Machine-learning estimates, not calculations

crystal  symmetry  case  functional  remark  thermodynamic +1/0 level above the valence band [eV]
alpha-Al2O3  R-3c  Zr replacing an Al atom paired with a Ni interstitial  ML-estimated HSE06  shallow levels aren't counted  5.89